{"formula": "orthorhombic YIn5N3", "sg": "Pmn2_1", "case": "(2 1 1) facet", "xc": "ML-r²SCAN", "surface energy γ [J/m^2]": 0.66}
{"formula": "orthorhombic GaAl4Sb5", "sg": "Imm2", "xc": "ML-r²SCAN", "total (electronic + ionic) dielectric constant": 12.3}